Neural-network predictions for materials that may not exist (not first-principles results):

With ML-r2SCAN meta-GGA, we obtain for the (10-10) surface of FeTa3 (P63/mmc) a surface energy of 2.61 J/m².
With ML-r2SCAN with hybrid band edges, we obtain for AlGaAs2 with an a-Er0.7B0.3O1.5 overlayer (remark: a learned potential made the glass; this method failed a lab check; 4f levels left out) an electron barrier of 1.59 eV.
With ML-r2SCAN meta-GGA, we obtain for largely disordered Ru3Si in contact with a-ZrO2, interfacial oxygen 2 nm⁻² (remark: a learned potential made the glass) a unrelaxed work of separation of 2.28 J/m².
Calculations on the (110) surface of Ca7MgZn8O16 (Pmn21) with ML-DFT (PBEsol) yield a surface energy of 1.07 J/m².
With ML-r2SCAN+rVV10, we obtain for amorphous In18Te82 (remark: a learned potential made the glass) a formation energy of -0.08 eV/atom.
Calculations on the BeTe(110)/AlAs(110) interface with ML-r2SCAN+rVV10 with HSE06 band edges yield a valence offset (film less substrate) of 0.19 eV.
Calculations on Ba12Gd7Ge12SbO48 (R-3, #148) with ML-r2SCANh yield a predicted band gap of 3.95 eV.
With ML-r2SCAN meta-GGA, we obtain for Ba2Ni3Sb2P2Rh (P-6m2, #187) an energy of formation of -0.73 eV per atom.
Calculations on single-layer ZrSe2 on a PtTe electrode with ML-r2SCAN+rVV10 yield a unrelaxed work of separation of 0.30 J/m².
With ML-r2SCAN meta-GGA, we obtain for a (10-10) slab of Li2Ti2Cr3Cu3Rh30 (P63mc, #186) a work function of 4.54 eV.
Calculations on Ba2MoO5 (I4cm) with ML-r2SCAN meta-GGA yield a shear modulus of 25.1 GPa.
With ML-r2SCAN+rVV10, we obtain for InGaSb2 (I-42m) an energy of formation of -0.19 eV per atom.
With ML-r2SCAN meta-GGA, we obtain for AlCrSiO5 (Pnnm, #58) a shear modulus of 90 GPa.
With ML-r2SCAN+U, we obtain for ordered BeFeGe0.5Si0.5O4 (Cmmm, #65) a bulk modulus of 202 GPa.
With ML-r2SCAN+rVV10 with HSE06 band edges, we obtain for the F_Se defect in Rb2Se2 (P-62m, #189) (at the defect's most favorable μ limit) (remark: further charges may be stable) a formation energy with Fermi level in mid gap of 0.73 eV.
With ML-r2SCAN meta-GGA, we obtain for V8Ga15Ag3Bi3P6 (P4/mmm, #123) an energy of formation of -0.30 eV per atom.